# Learned estimates of DFT results (not simulated directly)

With ML-r2SCAN+rVV10, we obtain for non-crystalline Ge36Te33Se22Sb9 (remark: a learned potential made the glass) an energy of formation of -0.02 eV atom⁻¹. With ML-r2SCAN+rVV10, we obtain for non-crystalline SiO2–MgO–Al2O3 (69.8 mol% SiO2, 24.3 mol% MgO, 5.8 mol% Al2O3) (remark: a learned potential made the glass) an energy of formation of -2.99 eV atom⁻¹. With ML-DFT (r2SCAN), we obtain for a-Mo63Zn24Y13 (remark: a learned potential made the glass) an energy of formation of 0.23 eV atom⁻¹. With ML-r2SCAN+rVV10, we obtain for non-crystalline In57Te43 (remark: a learned potential made the glass) an energy of formation of -0.23 eV atom⁻¹. With ML-r2SCAN+rVV10, we obtain for non-crystalline Al2O3–SiO2–TiO2 (53.8 mol% Al2O3, 27.7 mol% SiO2, 18.5 mol% TiO2) (remark: a learned potential made the glass) an energy of formation of -3.17 eV atom⁻¹. Calculations on non-crystalline In2O3–SiO2–ZrO2 (38.9 mol% In2O3, 40.3 mol% SiO2, 20.8 mol% ZrO2) with ML-r2SCAN+rVV10 (remark: a learned potential made the glass) yield an energy of formation of -2.45 eV atom⁻¹. With ML-r2SCAN+rVV10, we obtain for amorphous Ti56Zr32Nb12 oxide (remark: a learned potential made the glass) an energy of formation of -3.36 eV atom⁻¹. With ML-r2SCAN+rVV10, we obtain for non-crystalline HfO2–SiO2–Al2O3–Ta2O5 (54.2 mol% HfO2, 25.3 mol% SiO2, 10.8 mol% Al2O3, 9.6 mol% Ta2O5) (remark: a learned potential made the glass) an energy of formation of -3.33 eV atom⁻¹. With ML-r2SCAN+rVV10, we obtain for non-crystalline As67Zr20Al13 (remark: a learned potential made the glass) an energy of formation of -0.59 eV atom⁻¹. Calculations on non-crystalline Nb2O5-La2O3 (molar ratio 94:6) with ML-r2SCAN+rVV10 (remark: a learned potential made the glass) yield an energy of formation of -2.90 eV atom⁻¹. With ML-r2SCAN+rVV10, we obtain for non-crystalline Ag44Se34Al22 (remark: a learned potential made the glass) an energy of formation of -0.37 eV atom⁻¹. Calculations on amorphous Co85B9Ta6 with ML-DFT (r2SCAN) (remark: a learned potential made the glass) yield an energy of formation of 0.07 eV atom⁻¹. Calculations on non-crystalline Nb2O5–WO3–SiO2 (43.9 mol% Nb2O5, 33.1 mol% WO3, 23 mol% SiO2) with ML-r2SCAN+rVV10 (remark: a learned potential made the glass) yield an energy of formation of -2.65 eV atom⁻¹. Calculations on non-crystalline Ge49Te32S19 with ML-r2SCAN+rVV10 (remark: a learned potential made the glass) yield an energy of formation of -0.01 eV atom⁻¹. With ML-DFT (r2SCAN), we obtain for a-Ta71Bi16B13 (remark: a learned potential made the glass) an energy of formation of 0.12 eV atom⁻¹. Calculations on non-crystalline Si0.64B0.33La0.03O1.23N0.39 with ML-r2SCAN+rVV10 (remark: a learned potential made the glass) yield an energy of formation of -2.35 eV atom⁻¹. Calculations on non-crystalline Ta2O5–Y2O3 (64 mol% Ta2O5, 36 mol% Y2O3) with ML-r2SCAN+rVV10 (remark: a learned potential made the glass) yield an energy of formation of -3.34 eV atom⁻¹. Calculations on non-crystalline Ti0.6Ba0.4O0.85N0.5 with ML-r2SCAN+rVV10 (remark: a learned potential made the glass) yield an energy of formation of -2.62 eV atom⁻¹. Calculations on a-Ni64B19Si11Ti6 with ML-DFT (r2SCAN) (remark: a learned potential made the glass) yield an energy of formation of -0.30 eV atom⁻¹. Calculations on a-Fe55B16P15Co14 with ML-DFT (r2SCAN) (remark: a learned potential made the glass) yield an energy of formation of -0.09 eV atom⁻¹. Calculations on amorphous Cu62Ta30Si8 oxide with ML-r2SCAN+rVV10 (remark: a learned potential made the glass) yield an energy of formation of -2.15 eV atom⁻¹. With ML-r2SCAN+rVV10, we obtain for non-crystalline Si0.38Hf0.35Al0.27O1.57N0.19 (remark: a learned potential made the glass) an energy of formation of -3.04 eV atom⁻¹. Calculations on non-crystalline ZnO-TiO2 (molar ratio 85:15) with ML-r2SCAN+rVV10 (remark: a learned potential made the glass) yield an energy of formation of -1.90 eV atom⁻¹. Calculations on non-crystalline Sb50Se24Te22Ca4 with ML-r2SCAN+rVV10 (remark: a learned potential made the glass) yield an energy of formation of -0.11 eV atom⁻¹.